Estimated by a model fitted to DFT

Crystal, Method, Work per unit area to separate the interface into two free surfaces [J/m2]
film of rhombohedral CaPtF6 (01-12) on aragonite-type LaBO3 (011), ML-predicted r2SCAN+rVV10, 0.6
film of tetragonal TaMoN (001) on tetragonal Hf2Si (211), ML-predicted r2SCAN+rVV10, 2.48